Q: What does ML-r2SCAN+rVV10 give for Cs4Cd8Br15Cl5 (Ibca)?
A: The hole mass is 2.62 m_e.

Q: What does ML-r2SCAN+rVV10 give for LuAsOSe2 (P4/nmm)?
A: The electron effective mass is 0.126 m_e.